Predictions of a model fitted to DFT for known or invented materials (not calculations):

Within ML-r²SCAN, the (102) surface of YOCl (space group P4/nmm) (from the bulk band edges) is found to have a VBM depth below vacuum of 6.87 eV.

Y2(C2Se4)3·6H2O (space group P-1) was studied in ML-HSE, where its estimated band gap equals 1.75 eV.

Within ML-r2SCAN+rVV10, La3AgSiSe7 (space group P6_3) is found to have a compression modulus of 59 GPa.

Within ML-r²SCAN, Ca3NiIn3Sn2 (space group P-62m) is found to have an estimated band gap of 0.00 eV.